Machine-learning estimates for known or invented materials (not calculations):

Crystal  Space group  Case  Functional  Remark  Result
C4H6O7Ni  P21  -  ML-r²SCAN+rVV10  -  density of states effective mass for electrons 11.4 mₑ
K₃In₁₂Sn₅Se₁₂S₃  P31m  -  ML-r2SCAN  -  ΔHf (incl. SOC) -0.71 eV per atom
orthorhombic Sr₂PdO₃(001)/InSe(0001) [P6₃/mmc]  -  -  ML-r²SCAN+rVV10 with HSE06 band edges  -  barrier height for electrons going from InSe to Sr₂PdO₃ 1.43 eV
Sr₄Cd₂Pd₃O₁₂  P-1  -  ML-r2SCAN  -  universal anisotropy index A^U 0.45
Mn₂Ni₈Au₃Sn₂Si  R3m  -  ML-r2SCAN  -  energy change from FM to the most stable non-FM ordering -2 meV per magnetic atom
NiIn2  I4/mcm  -  ML-r2SCAN  -  longitudinal wave speed cL 4.16 km s⁻¹
AcGaF₆  R-3  -  ML-r2SCAN  -  density of states effective mass for electrons 0.52 mₑ
C₁₇H₁₇SrSi  C222₁  -  ML-r²SCAN+rVV10  -  predicted minimum direct energy gap 3.01 eV
TbBi₂O₄Br  P4/mmm  -  ML-r2SCAN  4f levels left out  predicted direct-gap volume deformation potential aV 1.87 eV
Mg₄InAgAu₂  R-3m  -  ML-r2SCAN  -  ρ0λ along the best axis 10.8 ×10⁻¹⁶ Ω m²
Ti3VPd2  Cmmm  -  ML-r2SCAN  probably metallic, and in good metals electrons carry most of the heat  minimum phonon thermal conductivity 0.95 W/(m K)
SrYAgTe2S  Cmcm  at 300 K  ML-r2SCAN  -  ω at 90% κph accumulation 100 cm^-1